Calculated results with some random noise added

formula & symmetry & system & functional & remark & result \\
\hline
baddeleyite-type HfO$_{2}$ & - & $\mathrm{Nb_{Hf}}$-$\mathrm{In_{Hf}}$ complex & approximate DFT-HSE06 & - & pair binding energy (E$_{F}$ = E$_{v}$ + E$_{g}$/2, positive means attraction) 0.55 eV \\
HfZrO4 & Pc & F on O's site next to La on Zr's site, an ordered alloy & approximate DFT-HSE06 & - & (+/0) thermodynamic transition level above the valence band edge 0.56 eV \\
4H-SiC & - & $\mathrm{B_{Si}}$-$\mathrm{B_{C}}$ complex & approximate DFT-HSE06 & at or just beyond a band edge in HSE06 & donor ionization energy (+/0) 2.53 eV \\
quartz (SiO$_{2}$) & No. 154 & $\mathrm{O_{i}}$-$\mathrm{Zr_{Si}}$ complex & approximate DFT-HSE06 & - & pair binding energy (n-type limit, E$_{F}$ = E$_{c}$, positive means attraction) 0.78 eV \\
c-BN & - & $\mathrm{V_{B}}$-$\mathrm{Si_{B}}$ complex & approximate DFT-HSE06 & - & pair binding energy (neutral defects, positive means attraction) 4.78 eV \\
AlN & - & $\mathrm{V_{N}}$-$\mathrm{Sc_{Al}}$ complex & approximate DFT-HSE06 & at or just beyond a band edge in HSE06 & (2-/3-) thermodynamic transition level above the valence band edge 5.83 eV \\
HfSiO4 & I41/amd & B on Si's site next to F on O's site & approximate DFT-HSE06 & - & pair binding energy ($\mathrm{B_{Si}}$ (q = -1) + $\mathrm{F_{O}}$ (q = +1) → ($\mathrm{B_{Si}}$–$\mathrm{F_{O}}$) (q = 0), positive means attraction) 1.52 eV \\
α-Al2O3 & R-3c & Y on Al's site next to a vacancy of O & approximate DFT-HSE06 & - & pair binding energy ($\mathrm{Y_{Al}}$ (q = 0) + $\mathrm{V_{O}}$ (q = +1) → ($\mathrm{Y_{Al}}$–$\mathrm{V_{O}}$) (q = +1), positive means attraction) 1.16 eV \\
GaN & - & $\mathrm{Be_{i}}$-$\mathrm{B_{Ga}}$ complex & approximate DFT-HSE06 & - & (2+/0) thermodynamic transition level above the valence band edge 3.05 eV \\
bixbyite In$_{2}$O$_{3}$ & - & $\mathrm{H_{i}}$-$\mathrm{W_{In}}$ complex & approximate DFT-HSE06 & - & pair binding energy (neutral defects, positive means attraction) -0.39 eV \\
cubic Sc$_{2}$O$_{3}$ & No. 206 & $\mathrm{V_{O}}$ & approximate DFT-HSE06 & at or just beyond a band edge in HSE06 & (-/2-) thermodynamic transition level below the conduction band edge 0.15 eV \\
monoclinic Ga$_{2}$O$_{3}$ & - & $\mathrm{S_{O}}$-$\mathrm{N_{O}}$ complex & approximate DFT-HSE06 & N_O–S_O(+5) may not be converged; the host may rearrange around N_O–S_O(+5); S_O(+4) may not be converged; the host may rearrange around S_O(+4) & pair binding energy (Fermi level at the host's own trapped hole's level, positive means attraction) -1.76 eV \\
Si & - & $\mathrm{Co_{i}}$-$\mathrm{Al_{Si}}$ complex & approximate DFT-HSE06 & - & pair binding energy (neutral defects, positive means attraction) 1.26 eV \\
hexagonal La$_{2}$O$_{3}$ & - & $\mathrm{Sr_{La}}$-$\mathrm{Si_{La}}$ complex & approximate DFT-HSE06 & - & (+/0) thermodynamic transition level above the valence band edge 1.12 eV \\
C & Fd-3m & S on C's site next to S on C's site & approximate DFT-HSE06 & - & pair binding energy ($\mathrm{S_{C}}$ (q = -1) + $\mathrm{S_{C}}$ (q = 0) → ($\mathrm{S_{C}}$–$\mathrm{S_{C}}$) (q = -1), positive means attraction) 2.53 eV \\
InGaZnO4 & P2/m & N on O's site next to a vacancy of Zn, an ordered alloy & approximate DFT-HSE06 & the host may rearrange around N_O–v_Zn(0); N_O–v_Zn can rearrange into a lower defect; the host may rearrange around v_Zn(0) & pair binding energy (neutral defects, positive means attraction) 1.99 eV \\
GeO2 & P42/mnm & As migration by the interstitial mechanism, rutile, charge +5 & approximate DFT-HSE06 & - & migration barrier along [1 0 0] 1.59 eV \\
monoclinic ZrO2 & P21/c & Al on Zr's site next to Ga on Zr's site & approximate DFT-HSE06 & the host may rearrange around Al_Zr–Ga_Zr(+2); the host may rearrange around Al_Zr–Ga_Zr(+1) & (2+/+) thermodynamic transition level below the conduction band edge 4.23 eV \\